## C₆H₁₆N₄O₆ in P2₁/c
ML-DFT (r2SCAN) results
isotropic average of the lattice thermal conductivity tensor at room temperature without isotopic disorder (phonon Boltzmann equation, r2SCAN meta-GGA): 1.62 W m⁻¹ K⁻¹

## AuK₂AlS₄ in I4̄2m, at 300 K
ML-DFT (r2SCAN) results
phonon thermal conductivity of the isotopically pure crystal: 1.18 W m⁻¹ K⁻¹

## Cs₄Li₂Br₃Cl₃ in P4₃2₁2, at 300 K
ML-DFT (r2SCAN) results
phonon thermal conductivity of the isotopically pure crystal: 0.36 W m⁻¹ K⁻¹

## Ag₂Ge₄SbAsS₁₂ in C2/c, temperature: 300
ML-r2SCAN+rVV10 results
isotropic average of the lattice thermal conductivity tensor at room temperature without isotopic disorder (phonon Boltzmann equation, r2SCAN meta-GGA): 0.68 W m⁻¹ K⁻¹

## Cs₄Ti₃S₁₄ in C2/c, temperature: 300
ML-r2SCAN+rVV10 results
isotropic average of the lattice thermal conductivity tensor at room temperature without isotopic disorder (phonon Boltzmann equation, r2SCAN meta-GGA): 0.75 W m⁻¹ K⁻¹

## LiBiS₂ in P3̄m1, at 300 K
ML-r2SCAN+rVV10 results
phonon thermal conductivity of the isotopically pure crystal: 1.73 W m⁻¹ K⁻¹

## Hg₂SbTe₃I in Cm, temperature: 300
ML-r2SCAN+rVV10 results
isotropic average of the lattice thermal conductivity tensor at room temperature without isotopic disorder (phonon Boltzmann equation, r2SCAN meta-GGA): 0.54 W m⁻¹ K⁻¹

## Sr₁₀Cu₃Bi₅Au₂Se₂₀ in C2/c, at 300 K
ML-r2SCAN+rVV10 results
phonon thermal conductivity of the isotopically pure crystal: 0.57 W m⁻¹ K⁻¹

## Ba₄Sb₄WO₁₇ in P1, at 300 K
ML-DFT (r2SCAN) results
phonon thermal conductivity of the isotopically pure crystal: 1.85 W m⁻¹ K⁻¹

## lithium oxychloride in Pm3̄m
ML-DFT (r2SCAN) results
isotropic average of the lattice thermal conductivity tensor at room temperature without isotopic disorder (phonon Boltzmann equation, r2SCAN meta-GGA): 5.9 W m⁻¹ K⁻¹

## Cr₃CuO₂S₃ in Pnma, at 300 K
ML-DFT (r2SCAN) results
phonon thermal conductivity of the isotopically pure crystal: 6.1 W m⁻¹ K⁻¹

## Ba3InN3 in Pnma, temperature: 300
ML-DFT (r2SCAN) results
isotropic average of the lattice thermal conductivity tensor at room temperature without isotopic disorder (phonon Boltzmann equation, r2SCAN meta-GGA): 1.27 W m⁻¹ K⁻¹

## Mg₂BPC₃ in P1̄, at 300 K
ML-DFT (r2SCAN) results
phonon thermal conductivity of the isotopically pure crystal: 20.9 W m⁻¹ K⁻¹

## KC₃ON₄H in P1̄, temperature: 300
ML-DFT (r2SCAN) results
isotropic average of the lattice thermal conductivity tensor at room temperature without isotopic disorder (phonon Boltzmann equation, r2SCAN meta-GGA): 1.26 W m⁻¹ K⁻¹

## LaAg₂AlTe₄ in Ibca, at 300 K
ML-DFT (r2SCAN) results
phonon thermal conductivity of the isotopically pure crystal: 0.48 W m⁻¹ K⁻¹

## calcium chloride in Cc
ML-r2SCAN+rVV10 results
isotropic average of the lattice thermal conductivity tensor at room temperature without isotopic disorder (phonon Boltzmann equation, r2SCAN meta-GGA): 1.16 W m⁻¹ K⁻¹

## Ba2SnO4 in Imma, at 300 K
ML-DFT (r2SCAN) results
phonon thermal conductivity of the isotopically pure crystal: 2.25 W m⁻¹ K⁻¹

## argyrodite Ag₈GeS₆
ML-r2SCAN+rVV10 results
isotropic average of the lattice thermal conductivity tensor at room temperature without isotopic disorder (phonon Boltzmann equation, r2SCAN meta-GGA): 0.289 W m⁻¹ K⁻¹

## Na₅Cr₃O₁₂Cl in P1, at 300 K
ML-r2SCAN+U results
phonon thermal conductivity of the isotopically pure crystal: 0.75 W m⁻¹ K⁻¹

## Ga₂OSe₂ in R3̄m
ML-DFT (r2SCAN) results
isotropic average of the lattice thermal conductivity tensor at room temperature without isotopic disorder (phonon Boltzmann equation, r2SCAN meta-GGA): 8.8 W m⁻¹ K⁻¹

## Ca₂MgBi₂ in Cmc2₁, at 300 K
ML-r2SCAN+rVV10 results
phonon thermal conductivity of the isotopically pure crystal: 1.35 W m⁻¹ K⁻¹

## EuGa₃(BO₃)₄ in P6₃/m
ML-DFT (r2SCAN) results
isotropic average of the lattice thermal conductivity tensor at room temperature without isotopic disorder (phonon Boltzmann equation, r2SCAN meta-GGA): 4.8 W m⁻¹ K⁻¹

## NiAlSeO₆ in P4₂nm, at 300 K
ML-r2SCAN+U results
phonon thermal conductivity of the isotopically pure crystal: 24.9 W m⁻¹ K⁻¹

## BeCd₃Te₄ in P4₂/mbc, at 300 K
ML-r2SCAN+rVV10 results
phonon thermal conductivity of the isotopically pure crystal: 3.7 W m⁻¹ K⁻¹